{"compound": "non-crystalline Ge34Se39Te27", "method": "ML-r²SCAN+D3", "remark": "a learned potential made the glass", "formation energy E_f [eV per atom]": -0.07}
{"compound": "tin(II) chloride phosphate", "space_group": "P-1, triclinic", "system": "neutral P monovacancy, P-rich growth conditions", "method": "ML-r2SCAN", "ΔEf [eV]": 9.79}
{"compound": "AlGa3Si16As4", "space_group": "Pmn21", "method": "ML-r2SCAN", "ΔHf [eV per atom]": -0.11}
{"compound": "MgCdZnAs2(112) slab", "space_group": "P42/nmc, tetragonal", "method": "ML-r2SCAN", "energy of adsorption of H2O (r²SCAN meta-GGA) [eV]": -0.83}